Output of a DFT surrogate for real and hypothetical materials.

Q: What does ML-HSE06 with spin–orbit coupling give for the junction between In0.9375Al0.0625As0.5P0.5 and In0.75Al0.125Ga0.125As grown on InP0.6875Sb0.3125(001)?
A: The predicted first layer's gap is 0.74 eV.

Task: estimate the ML-r2SCAN with spin–orbit coupling result for C18H14Cl4P2O6 (P-31m, #162).
Answer: r2SCAN gap with the coupling 4.05 eV